Rough figures, taken from calculations and perturbed at random.

Estimated charge-state transition level (+2/+1) referenced to the VBM for a Ti–F defect pair (Ti(Mg)–F(O)) in MgO (approximate PBE0): about 4.54 eV.
Modelling a Ga–Al defect pair (Ga(In)–Al(In)) in bixbyite In2O3 (Ia-3, cubic) with approximate PBE0, one finds that the charge-state transition level (+1/0) referenced to the VBM is 1.43 eV.
The entry for a Σ7(123) grain boundary in Cu with S at interstitial site 3 and C substituted at the tight site in a 2-fold supercell records the approximate r²SCAN (Ansatz, on a learned potential's structure, coarse mesh) average segregation energy per defect as -0.69 eV.
Checked the approximate r²SCAN E_seg (relative to bulk GaN) for the AlN/GaN(0001) heterostructure with an interfacial N atom replaced by Sb (0.71×10¹⁴ per cm²) and got 0.0 eV.
System: a PdS2(001) (Pbca)/GaP(100) (F-43m) junction; functional: approximate r²SCAN+rVV10 with HSE06 band edges; barrier height for electrons going from the substrate to the film: -1.19 eV.
For scandium substituted for aluminum or gallium at the interface between AlN and the GaN(0001) substrate (2.85×10¹⁴ per cm²), the approximate r²SCAN energy at the Ga site in bulk GaN relative to the main interface site is about 0.1 eV.
Note that the approximate r²SCAN (VASP, relaxed) segregation energy relative to the bulk for the Si/amorphous Zr0.50Si0.50 interface (sample 2) with B in place of Si at site 2 of layer 2 (neighboring atoms: 1 Zr and 4 Si) is -0.45 eV.
Checked the approximate HSE pair binding energy (energy cost of separating the pair) for neutral defects for a La–C defect pair (La(Al)–C(Al)) in alpha-Al2O3 (R-3c, rhombohedral) and got about 1.4 eV.
For the junction between Si and Ge0.34375Si0.65625, (001) orientation, at the in-plane lattice constant of Si0.71875Ge0.28125, the approximate HSE06+SOC barrier height for electrons going from the first layer to the second layer is 0.25 eV.
Approximate r²SCAN puts the upper bound on the 3D migration barrier for interstitial Mn diffusion in monoclinic HfO2 (q = +2, unpaired electrons: 3) (remark: If the spin changes on the way, to 5 unpaired electrons, the barrier in r2SCAN could be as low as 2.97 eV; If the spin changes on the way, to 5 unpaired electrons, the barrier in HSE06 could be as low as 2.69 eV) at about 2.91 eV.
For the barrier height for electrons going from the substrate to the film of a Gd3BiO3(100) (C2/m)/SiS2(010) (Ibam) junction (remark: 4f levels left out), approximate r²SCAN+rVV10 with HSE06 band edges yields 0.37 eV.
The approximate HSE result for the energy barrier for three-dimensional migration of interstitial W diffusion in bixbyite In2O3 (q = +6) (remark: r2SCAN's barrier changed by -1.14 eV from the smaller supercell to the larger, so it may not be converged in the cell's size; In r2SCAN a form with the displaced host atom further from the guest, or the host further rearranged, lies up to 1.2 eV below the lowest compact form) is 2.4 eV.
Modelling a H–Hf defect pair (H(i)–Hf(Al)) in corundum (Al2O3) with approximate HSE, one finds that the metastable charge-state transition level (+1/0) under the CBM is about 5.0 eV.
Approximate HSE metastable charge-state transition level (+4/+3) under the CBM for a S–Hf defect pair (S(O)–Hf(Ga)) in β-Ga2O3: 3.6 eV.
Here the solute segregation energy at the strongest trapping site for Ir alloyed with Sn (T = 800 K) is given by approximate r²SCAN as about -1.13 eV.
Estimated interstitial site energy in the bulk-like region of Ge, referenced to the main interfacial site for Br as an interstitial at the interface of GaAs on Ge(110) (1.46×10¹⁴ per cm²) (remark: another sort of site lies lower) (approximate HSE): 0.31 eV.
When H as an interstitial at the interface of Al0.25Ga0.75As on GaAs(001) (1.56×10¹⁴ per cm²) is treated with approximate HSE, the impurity energy difference (Al0.25Ga0.75As bulk minus GaAs bulk) is -0.15 eV.
The approximate HSE value of the E_seg (relative to bulk Si0.75Ge0.25) for Cu in an interfacial interstitial site of the Si0.75Ge0.25/Si(110) heterostructure (1.19×10¹⁴ per cm²) (remark: the alloy is an ordered stand-in) is about -0.04 eV.
